Estimates, from a fitted model

For each compound: ML-estimated indentation hardness [GPa]; ML-estimated thermal expansion coefficient [10⁻⁶/K]; ML-estimated Debye temperature [K]; ML-estimated heat of formation [eV atom⁻¹]
ZnK₅CsSi₆O₁₆ | 4.46, 16.3, 389, -2.81
Ta₀.₉₆Re₀.₀₄ intermetallic | 2.31, 6.5, 266, -0.04
FePtNiMo intermetallic | 3.59, 10.1, 385, -0.17
Na₀.₅Al₀.₉₈Si₁.₅Ga₀.₀₁₄ | 4.54, 14.2, 423, -0.09
MnH₂ (manganese hydride) | 3.82, 18.5, 528, -0.12
Ti₆Nb₇ intermetallic (R-3m) | 2.80, 8.5, 240, -0.04
Ti₂Al₀.₅₄Sn₀.₄₆C (titanium aluminum tin carbide) | 4.28, 9.1, 610, -0.78
Nb₄MgC₃ (niobium magnesium carbide) | 6.6, 7.9, 563, -0.61